ML-r2SCAN+rVV10 with HSE06 band edges predicts that La2SiO5(−101) with an In(101) overlayer has an n-SBH of 2.45 eV.

ML-r²SCAN gives TiGa3/6H-SiC(0001) an interfacial energy per unit area (γ_int) of 1.54 J/m2.